Predictions of a model fitted to DFT for real and hypothetical materials.

When Sr$_{3}$Pt$_{4}$In$_{2}$(131) (C2/m, #12) is calculated with ML-DFT (PBEsol), the surface formation energy is 0.79 J m⁻².
When P3121 Te(10-10) on Pm-3m Mg3NF3(100) is calculated with ML-r²SCAN+rVV10 (remark: this method failed a lab check), the ideal work of separation is 0.41 J m⁻².